Machine-learning estimates, not calculations

{"compound": "Cu2O", "space_group": "Pn-3m", "system": "-1 state of Br interstitial, cuprite", "method": "ML-estimated HSE06", "activation energy for migration [eV]": 0.28}